Estimates from a network trained on simulations (not first-principles results)

an ML model of a learned potential run on amorphous Si84Sc11Ti5 oxide finished: density = 2.28 g/cm³
an ML model of a learned potential run on non-crystalline (La2O3)0.353(Al2O3)0.328(SiO2)0.319 finished: density = 4.45 g/cm³
an ML model of a learned potential run on amorphous Si34Ga24Se42 finished: density = 3.97 g/cm³
an ML model of a learned potential run on non-crystalline Si0.75Mg0.25O1.026N0.483 finished: density = 2.66 g/cm³
an ML model of a learned potential run on non-crystalline (SiO2)0.551(Al2O3)0.225(Y2O3)0.225 finished: density = 3.43 g/cm³
an ML model of a learned potential run on non-crystalline Si0.82Y0.18O1.251N0.439 finished: density = 3.02 g/cm³
an ML model of a learned potential run on non-crystalline Ga0.81Ta0.19O0.881N0.54 finished: density = 5.37 g/cm³
an ML model of a learned potential run on amorphous Ge55Sb7S19Te19 finished: density = 4.73 g/cm³
an ML model of a learned potential run on non-crystalline (SiO2)0.67(SrO)0.17(TiO2)0.16 finished: density = 2.80 g/cm³
an ML model of a learned potential run on amorphous La43Al40Si11Mg6 oxide finished: density = 4.56 g/cm³
an ML model of a learned potential run on non-crystalline (Al2O3)0.308(SiO2)0.496(Y2O3)0.195 finished: density = 3.33 g/cm³
an ML model of a learned potential run on non-crystalline Si0.69Mg0.31O1.271N0.279 finished: density = 2.60 g/cm³
an ML model of a learned potential run on non-crystalline (SiO2)0.509(Y2O3)0.212(TiO2)0.279 finished: density = 3.77 g/cm³
an ML model of a learned potential run on non-crystalline Ga8Ge16Si15Te54Se7 (at.%) finished: density = 4.70 g/cm³
an ML model of a learned potential run on non-crystalline (SiO2)0.936(Y2O3)0.064 finished: density = 2.49 g/cm³
an ML model of a learned potential run on amorphous As35Si17Te48 finished: density = 4.71 g/cm³
an ML model of a learned potential run on non-crystalline (TiO2)0.644(SiO2)0.244(Y2O3)0.111 finished: density = 4.07 g/cm³
an ML model of a learned potential run on non-crystalline Ga11Si16Te31Se42 (at.%) finished: density = 4.26 g/cm³
an ML model of a learned potential run on amorphous La55Al30Si15 oxide finished: density = 4.91 g/cm³
an ML model of a learned potential run on non-crystalline (SiO2)0.611(Ta2O5)0.201(La2O3)0.188 finished: density = 5.05 g/cm³
an ML model of a learned potential run on non-crystalline Si0.78La0.22O1.108N0.521 finished: density = 3.59 g/cm³
an ML model of a learned potential run on non-crystalline Si8Sb41Te30Se21 (at.%) finished: density = 5.29 g/cm³
an ML model of a learned potential run on amorphous Si47La29Al24 oxide finished: density = 3.71 g/cm³
an ML model of a learned potential run on amorphous Si66Ti34 oxynitride with 21% N finished: density = 2.89 g/cm³
an ML model of a learned potential run on amorphous Sb74Al14La12 oxide finished: density = 4.59 g/cm³
an ML model of a learned potential run on amorphous Ge32Si4Te64 finished: density = 5.20 g/cm³
an ML model of a learned potential run on non-crystalline Ga15Si15As20Te42Se8 (at.%) finished: density = 4.65 g/cm³
an ML model of a learned potential run on non-crystalline Si0.47Sr0.34Al0.19O0.832N0.489 finished: density = 3.46 g/cm³
an ML model of a learned potential run on non-crystalline Ga6Ge9Sb22Se63 (at.%) finished: density = 4.79 g/cm³
an ML model of a learned potential run on amorphous Sr63As37 oxynitride with 28% N finished: density = 4.34 g/cm³
an ML model of a learned potential run on non-crystalline Sb56Te44 (at.%) finished: density = 6.09 g/cm³
an ML model of a learned potential run on non-crystalline As15Sb9S76 (at.%) finished: density = 2.83 g/cm³